Surrogate-model predictions

According to ML-HSE06, a defect pair of hafnium-site molybdenum and a hydrogen interstitial (Mo$_{Hf}$–H$_{i}$) in o-HfO$_{2}$ [Pca2$_{1}$, orthorhombic] (remark: shallow levels aren't counted) has a (3+/2+) triple donor level above the valence band of 2.63 eV.